amorphous magnesium silicon lanthanum oxynitride (Mg0.38Si0.36La0.26O1.029N0.307); ML-HSE06 (remark: a learned potential made the glass); predicted Eg (with band tails): 4.1 eV
a-Te0.75As0.15Si0.1; an ML model of a learned potential; density: 5.2 g/cm3
orthorhombic V2ScYO8 in Cmcm; ML-HSE06; electronic dielectric constant: 3.7
(001) orthorhombic Bi4La5Te surface in Immm; ML-r²SCAN; workfunction: 2.8 eV
a-Zr0.49Mg0.4Nb0.11Ox; ML-r2SCAN with HSE06's shift (remark: a learned potential made the glass; this method failed a lab check); predicted Tauc band gap: 4.7 eV
amorphous Hf46Ti32Si12Y10 oxide; ML-r2SCAN+rVV10 (remark: a learned potential made the glass); tensile modulus: 125 GPa
monoclinic C12H14N2NiO4 in C2/c; ML-r2SCAN+rVV10; bulk modulus B0: 20 GPa
tetragonal TiZrNi2O6 in P4mm, neutral Vac_Zr center, Zr-rich limit; ML-r²SCAN; defect formation energy: 13.8 eV
tetragonal SnMg2Sc in P-4m2; ML-r2SCAN+rVV10; predicted band-gap energy: 0.0 eV
amorphous SiO2/HfO2 with an oxide layer of 75% Ge and 25% Pm; ML-r²SCAN (remark: a learned potential made the glass; this method failed a lab check; the HfO2 is largely crystalline); Vt shift: -0.18 V
(110) orthorhombic ZrCa2O4 surface in Pbam; an ML model of the study of adsorption in HSE06 (starting from r2SCAN's structures); S adsorption energy (HSE06): 0.1 eV
tetragonal SnGa2BeAs4 in I-4; ML-r²SCAN; average lattice thermal conductivity κL at room temperature without isotope scattering (Boltzmann transport equation, r2SCAN): 26 W/m·K
orthorhombic FeBa8Ge2CN8 in Cmcm; ML-HSE06; formation energy from the elements: -0.6 eV per atom
a-Y0.57Al0.26Sn0.17Ox; ML-r2SCAN+rVV10 (remark: a learned potential made the glass); density: 5.0 g/cm3
rhombohedral Pt27Al7Ta3Mg2 in R-3m; ML-r²SCAN (remark: without LO-TO splitting); maximum zone-center phonon frequency (no LO-TO splitting): 326 cm^-1
CdBeTe2 in I-42d, (102) surface, from the bulk band edges; ML-HSE06; VBM depth below vacuum: 5.7 eV